- Ag3Sc4Rb8KF24 (No. 62): ML-DFT-HSE06 predicted E_gap 5.18 eV
- Ta2La2O7Cl2 (No. 84): ML-DFT-HSE06 predicted E_gap 4.48 eV
- BiRh2SrSb (No. 99): ML-DFT-HSE06 predicted E_gap 0.00 eV
- CsCuSc2O4 (P2/c): ML-DFT-HSE06 predicted E_gap 3.68 eV